Machine-learning estimates, not calculations

{"formula": "Tc (0001)/BaGeF6 (01-12)", "xc": "estimated r²SCAN+rVV10", "remark": "this method failed a lab check: work of separation", "work of separation (WoS) [J m⁻²]": 0.7}